A fitted model's guesses for materials that may not exist.

According to ML-r²SCAN shifted to the HSE06 gap, copper tungstate (CuWO₄) (Pbcn, no. 60) has a n_∞ of 2.30.
According to ML-r²SCAN+U shifted to the HSE06 gap, Fe2Mn3O8 (Pmn21) has a n_∞ of 2.54.
At the ML-r²SCAN shifted to the HSE06 gap level, Na₂₅ZrNb₇O₃₂ (P1, no. 1) shows a n_∞ of 1.79.
According to ML-r²SCAN shifted to the HSE06 gap with spin–orbit coupling, Na₃BiPa₂O₉ (P1̄, no. 2) has a n_∞ of 2.02.
At the ML-r²SCAN shifted to the HSE06 gap with spin–orbit coupling level, GeCl2 (P-3m1) shows a n_∞ of 2.28.
At the ML-r²SCAN+rVV10 shifted to the HSE06 gap level, PaTeBr₃ (C2/m, no. 12) shows a n_∞ of 2.44.
According to ML-r²SCAN shifted to the HSE06 gap, Rb4OsO5 (I4) has a n_∞ of 1.89.
According to ML-r²SCAN+U+rVV10 shifted to the HSE06 gap, Ni₅Te₂O₁₂ (C2, no. 5) has a n_∞ of 2.26.
According to ML-r²SCAN shifted to the HSE06 gap, Na₄LiF₅ (Immm, no. 71) has a n_∞ of 1.370.
According to ML-r²SCAN+U shifted to the HSE06 gap, CuCo₂(VO₄)₂ (P1̄, no. 2) has a n_∞ of 2.18.
At the ML-r²SCAN+U shifted to the HSE06 gap level, CaSr(CO3)F2 (P63) shows a n_∞ of 1.579.
According to ML-r²SCAN shifted to the HSE06 gap, Ca₅Hf₂Cu₃Si₄O₂₀ (C2, no. 5) has a n_∞ of 1.76.
At the ML-r²SCAN shifted to the HSE06 gap level, La₂BiTaO₇ (Cmcm, no. 63) shows a n_∞ of 2.19.
According to ML-r²SCAN+rVV10 shifted to the HSE06 gap, AuK₄AlTe₈ (P3̄, no. 147) has a n_∞ of 2.89.
At the ML-r²SCAN shifted to the HSE06 gap level, BaGeO₂S (Cmcm, no. 63) shows a n_∞ of 1.89.
At the ML-r²SCAN shifted to the HSE06 gap with spin–orbit coupling level, TlGaSe2 (P41212) shows a n_∞ of 2.96.
At the ML-r²SCAN shifted to the HSE06 gap level, Eu₂SnB₂O₈ (Pbcn, no. 60) shows a n_∞ of 1.92.
At the ML-r²SCAN+rVV10 shifted to the HSE06 gap level, FrNa₂AlS₃ (Pmmn, no. 59) shows a n_∞ of 1.95.
At the ML-r²SCAN shifted to the HSE06 gap level, CdP₄O₁₁ (P1̄, no. 2) shows a n_∞ of 1.571.
At the ML-r²SCAN shifted to the HSE06 gap level, Rb₂LaReN₄ (Pmn2₁, no. 31) shows a n_∞ of 2.19.
According to ML-r²SCAN+rVV10 shifted to the HSE06 gap, Te₂H₁₄N₆O₆P₂Sr (Fdd2, no. 43) has a n_∞ of 1.78.
At the ML-r²SCAN shifted to the HSE06 gap level, FrKZrS₃ (Cmcm, no. 63) shows a n_∞ of 2.12.
At the ML-r²SCAN shifted to the HSE06 gap level, K₂LiScF₆ (Fm3̄m, no. 225) shows a n_∞ of 1.451.
At the ML-r²SCAN+U shifted to the HSE06 gap level, Li₂MnHfO₄ (I4̄m2, no. 119) shows a n_∞ of 1.96.